Estimated by a model fitted to DFT

At the surrogate HSE06 level, I on N's site next to O on N's site in Si2N2O [Cmc21] (remark: shallow levels aren't counted) shows a E(+3/+1) − E_VBM of 2.59 eV.